This document contains no calculations or measurements, only machine-learned estimates of what each named method would give. Some random noise has been added.

For a system consisting of Ga(010) on molybdenum disilicide-type WSi2(101) with Cl impurities at 1.4e15 cm⁻² trapped beneath the film (remark: this method has passed no lab check, and failed one on pairs that react), the ML-r2SCAN+rVV10 work of separation (relaxed separated slabs minus the joined interface, per unit area, with the impurity on its preferred side) is 1.65 J/m2.
Using ML-r2SCAN, we find that the separation energy per unit area (after relaxation, impurity kept on the side that minimizes the energy) for the W(110)/Hf-ended HfB2(0001) (aluminium diboride structure) interface with N at 7.1 atoms per nm² (remark: not checked against measurements) is about 4.3 J/m².
Here the separation energy per unit area (after relaxation, impurity kept on the side that minimizes the energy) for V-ended aluminium diboride-type VB2(0001) coated with Pt3Sn(111), with N at 0.19 monolayer coverage at the boundary (remark: this method has passed no lab check, and failed one on pairs that react) is given by ML-r2SCAN+rVV10 as about 3.0 J/m².
With ML-r2SCAN, the work of adhesion (energy per area to part the interface into relaxed surfaces, leaving the impurity where the energy is lower) for W(110) on HfN(110) (rock salt structure) with S at 1/3 monolayer coverage trapped beneath the film (remark: not checked against measurements) is 2.0 J/m2.
With the ML-r2SCAN+rVV10 functional, the relaxed adhesion energy (work per area to split the interface, minimized over which surface keeps the impurity) for Ce(001) bonded to C40-type TaSi2(10-11) with 11.7 atoms of C per square nanometre in between (remark: this method has passed no lab check, and failed one on pairs that react) works out to 2.29 J/m2.
In the ML-r2SCAN+rVV10 description of the RuAl(110)/NiGe(011) (MnP structure) stack with a sheet density of 9.1e14 B atoms per cm² between the layers (remark: this method has passed no lab check, and failed one on pairs that react), the relaxed separation energy per unit area is about 2.84 J/m².
For Al3Sc(111) bonded to C54-type TiSi2(111) with Mg at a dose of 4.5e14 cm^-2 in between (remark: not checked against measurements), the relaxed separation work (lower of the values for leaving the impurity on the film or on the substrate) at the ML-r2SCAN level of theory is about 1.4 J/m².
For reference, the ML-r2SCAN work of separation (relaxed separated slabs minus the joined interface, per unit area, with the impurity on its preferred side) for Au(111) bonded to α-MoB-type MoB(112) with an amount of H equivalent to 3/4 ML in between (remark: not checked against measurements) is 1.0 J/m².
In the ML-r2SCAN+rVV10 description of a film of Al(001) on C49-type HfSi2(111) with an amount of S equivalent to 2/3 ML at the interface (remark: this method has passed no lab check, and failed one on pairs that react), the interfacial work of separation (both surfaces relaxed, impurity retained by the one that binds it more strongly) is 1.1 J/m².
Modelling a layer of Pb(001) on a substrate of ζ-Fe2N-type Mo2C(101) with Cl at 8.6 atoms per nm² sandwiched between them (remark: this method has passed no lab check, and failed one on pairs that react) with ML-r2SCAN+rVV10, one finds that the relaxed interfacial work of separation is 0.20 J/m².
For Ir(001) on Li2CO3(001) (zabuyelite structure) with 9.7 S atoms per square nanometre between them (remark: not checked against measurements), the relaxed separation energy per unit area at the ML-r2SCAN level of theory is about 0.0 J/m2.
The ML-r2SCAN value of the work of separation (relaxed separated slabs minus the joined interface, per unit area, with the impurity on its preferred side) for an interface holding a sheet density of 7.8e14 C atoms per cm² between Ni(001) and tetragonal zirconia-type HfO2(101) (remark: not checked against measurements) is about 0.86 J/m².
For the W(110)/LaAlO3(10-14) (rhombohedral perovskite structure) interface after the addition of Al at 9.9 atoms per nm² (remark: not checked against measurements), the relaxed separation work (lower of the values for leaving the impurity on the film or on the substrate) expected from ML-r2SCAN is about 1.30 J/m2.
Entry for Al(111) in contact with TiSi-ended Mn5Si3-type Ti5Si3(0001) across an interface containing an amount of B equivalent to 0.86 ML (remark: not checked against measurements): ML-r2SCAN separation energy per unit area (after relaxation, impurity kept on the side that minimizes the energy) = about 2.0 J/m2.
